Machine-learning estimates, not calculations

orthorhombic YGe3(010)/orthorhombic Li2PdO2(001) by ML-estimated r²SCAN+rVV10 (remark: this method failed a lab check: work of separation) → separation work 2.27 J m⁻²
Fm-3m ThN(100) on Fd-3m La2Zr2O7(110) by ML-estimated r²SCAN+rVV10 (remark: this method failed a lab check: work of separation) → separation work 1.53 J m⁻²
cubic Na2Se(110)/tetragonal Si3Ge(112) [diamond structure (110)] by ML-estimated r²SCAN+rVV10 → separation work 0.82 J m⁻²
hexagonal Nb2GaC(0001)/tetragonal CdGeAs2(110) by ML-estimated r²SCAN+rVV10 (remark: this method failed a lab check: work of separation) → separation work 3.09 J m⁻²
P-3m1 Ag2F(10-10) on Pm-3m PrHg(110) by ML-estimated r²SCAN+rVV10 → separation work 2.65 J m⁻²
cubic Cu3NbSe4(110)/cubic GaP(100) by ML-estimated r²SCAN+rVV10 → separation work 0.87 J m⁻²
Mo(110) on W2B(101) (CuAl2 structure) by ML-estimated r²SCAN+rVV10 (remark: this method has passed no lab check, and failed one on pairs that react) → ideal work of separation (W_sep) 5.49 J m⁻²
P63/mmc Nb4AlC3(0001) on I4/mmm SrGa4(101) by ML-estimated r²SCAN+rVV10 → separation work 3.25 J m⁻²
Pnma SrY2O4(100) on P63/mmc InGaO3(0001) by ML-estimated r²SCAN+rVV10 → separation work 2.2 J m⁻²
cubic Laves phase PrPt2(110)/cubic ZnAl2O4(110) by ML-estimated r²SCAN+rVV10 (remark: this method failed a lab check: work of separation) → separation work 2.22 J m⁻²
I-43d Cu15Si4(110) on R-3c AlF3(10-14) by ML-estimated r²SCAN+rVV10 (remark: this method failed a lab check: work of separation) → separation work 0.52 J m⁻²
fcc Ni(111)/cubic RbF(100) by ML-estimated r²SCAN+rVV10 (remark: this method failed a lab check: work of separation) → separation work 0.33 J m⁻²
hexagonal AlB2(0001)/tetragonal CuGaSe2(101) by ML-estimated r²SCAN+rVV10 (remark: this method failed a lab check: work of separation) → separation work 1.24 J m⁻²
rhombohedral Ba2NF(01-12)/M'-GdTaO4(010) by ML-estimated r²SCAN+rVV10 → separation work 0.44 J m⁻²
hexagonal BaAg5(10-10)/cubic CsF(100) by ML-estimated r²SCAN+rVV10 (remark: this method failed a lab check: work of separation) → separation work 0.41 J m⁻²
cubic Sc3InN(100)/cubic LaSn3(100) by ML-estimated r²SCAN+rVV10 → separation work 2.12 J m⁻²
rhombohedral AlF3(10-14)/rhombohedral IrF3(10-14) by ML-estimated r²SCAN+rVV10 → separation work 2.79 J m⁻²
hexagonal ZnS(0001)A/trigonal Ge2Sb2Te5(0001) by ML-estimated r²SCAN+rVV10 → separation work 0.29 J m⁻²
cubic Si(100)/tetragonal Cu2HgGeS4(001) by ML-estimated r²SCAN+rVV10 → separation work 1.25 J m⁻²
cubic GaN(100)/half-Heusler TaRuSb(110) by ML-estimated r²SCAN+rVV10 → separation work 3.88 J m⁻²
N-terminated tungsten carbide-type TaN(10−12)–Be(0001) interface by ML-estimated r²SCAN+rVV10 (remark: this method has passed no lab check, and failed one on pairs that react) → ideal work of separation (W_sep) 2.92 J m⁻²
tetragonal FePd(001)/orthorhombic In4Te3(010) by ML-estimated r²SCAN+rVV10 (remark: this method failed a lab check: work of separation) → separation work 1.18 J m⁻²
orthorhombic BiTi8O7(010)/C15 NdMg2(111) by ML-estimated r²SCAN+rVV10 → separation work 1.88 J m⁻²
rock-salt NdTe(100)/tetragonal Cu2CdSiTe4(001) by ML-estimated r²SCAN+rVV10 (remark: this method failed a lab check: work of separation) → separation work 0.89 J m⁻²
Pnma PdSi(011) on Fd-3m C(111) by ML-estimated r²SCAN+rVV10 (remark: this method failed a lab check: work of separation) → separation work 3.7 J m⁻²
fcc Cu(111)/rhombohedral KYS2(10-14) by ML-estimated r²SCAN+rVV10 (remark: this method failed a lab check: work of separation) → separation work 0.84 J m⁻²
cubic Sc4C3(100)/cubic ScN(100) by ML-estimated r²SCAN+rVV10 → separation work 1.93 J m⁻²
P63/mmc La(0001) on Im-3m Nb(110) by ML-estimated r²SCAN+rVV10 → separation work 2.73 J m⁻²
CaMoO4(001)–Sr(001) interface by ML-estimated r²SCAN+rVV10 (remark: this method failed a lab check: a work of adhesion's change between two substrates) → ideal work of separation (W_sep) 1.05 J m⁻²
Pnnm RuSb2(010) on F-43m ZnTe(110) by ML-estimated r²SCAN+rVV10 → separation work 0.97 J m⁻²
hexagonal Pd2Ge(10-10)/InSe(0001) (P63/mmc) by ML-estimated r²SCAN+rVV10 (remark: this method failed a lab check: work of separation) → separation work 0.78 J m⁻²
fcc Pt(110)/tetragonal SnO2(100) by ML-estimated r²SCAN+rVV10 (remark: this method failed a lab check: work of separation) → separation work 1.64 J m⁻²